Machine-learning estimates, not calculations

crystal; symmetry; case; method; remark; transition level above valence band (+2/+1) [eV]
monoclinic HfO2; P21/c; vacant Hf site paired with a Na atom at an interstitial site; ML-predicted HSE06; shallow levels aren't counted; 0.31